A fitted model's guesses for possibly hypothetical materials:

At the ML-r2SCAN+rVV10 level, TaNi<sub>2</sub>TeSe [Pnma, #62] shows a predicted E<sub>gap</sub> of 0.00 eV.